Approximate values from a learned model for possibly hypothetical materials (not calculations).

Calculations on lanthanum titanium sulfide (LaTi4S8) (R-3m) with ML-r2SCAN, quasi-harmonic to first order yield a mean linear thermal expansion at 300 K by r2SCAN of 11.9 10⁻⁶/K.
Calculations on an oxygen self-interstitial in gadolinium indium oxide (GdIn3O6) (P212121) with ML-HSE06 (remark: further charges may be stable) yield a transition level above valence band (0/-1) of 2.40 eV.
With ML-r2SCAN+rVV10 with HSE06 band edges, we obtain for NaI (100) [Fm-3m] on BeO (10-10) [P63mc] a valence offset (film less substrate) of 2.37 eV.
Calculations on barium titanium arsenide (Ba2TiAs2) (Ibam) with ML-r2SCAN+rVV10 yield a shear modulus of 17.5 GPa.
With ML-r2SCAN, we obtain for TaSi2 on β-Ga2O3(100) an interface energy of 1.13 J/m².
With ML-r2SCAN+rVV10, we obtain for C5H8N4SeS (P-6) a mean electron mass of 4.3 m_e.
With ML-r2SCAN, we obtain for amorphous Al41Sn30Li21Zr8 oxide (remark: a learned potential made the glass) a static dielectric constant of 11.8.
With ML-r2SCAN, we obtain for intermetallic TaPd6Cu (P4/mmm) a plasma frequency of 4.01 eV.
Calculations on the junction between Sr0.5Ca0.5Hf0.25Sn0.75O3 and Sr0.5Pb0.5ZrO3 (substrate: SrTiO3(001)) with an ML model of a dielectric-dependent hybrid+SOC (remark: this method failed a lab check) yield a hole barrier from the first layer into the second of -1.69 eV.
Calculations on indium platinum sulfide (In2Pt2S7) (C2) with ML-r2SCAN yield an electronic permittivity by r2SCAN of 8.8.
Calculations on InGaP2 (112) [P-4m2] [zincblende (110)] on Pb2O3 (10-1) [P21/c] with ML-r2SCAN+rVV10 with HSE06 band edges yield a valence offset (film less substrate) of 1.04 eV.
Calculations on an yttrium substitutional on zirconium in zirconium lead oxide (ZrPbO3) (R-3) with an ML model of the study of a defect (r2SCAN+rVV10, against HSE06's band edges) (remark: further charges may be stable) yield a defect's formation energy in mid-gap, under the growth that favours it of -0.13 eV.
Calculations on Nb3Sn (110) [Pm-3n] on CdSiAs2 (110) [I-42d] with ML-r2SCAN+rVV10 (remark: this method failed a lab check) yield a work of separation of 3.49 J/m².
Calculations on intermetallic SrRh2Al5 (Immm) with ML-r2SCAN yield a bulk modulus of 74 GPa.
With ML-r2SCAN+rVV10 with HSE06 band edges, we obtain for β-gallia-type Ga2O3 (100) with an Ag (111) overlayer an electron barrier of 0.50 eV.
Calculations on crystalline Hf3NbN4 on top of a-ZrO2 with ML-r2SCAN (remark: a learned potential made the glass) yield a unrelaxed work of separation of 2.94 J/m².